Estimates for ideal, clean interfaces

| Compound | Theory | Work of separation [J/m²] |
|---|---|---|
| P-6m2 GaSe(0001) on P63/mmc LiO(0001) | estimated r2SCAN+rVV10 | 0.35 |
| α2-Ti3Al(20-21)/hexagonal MnSb(10-10) stack | estimated r2SCAN+rVV10 | 2.66 |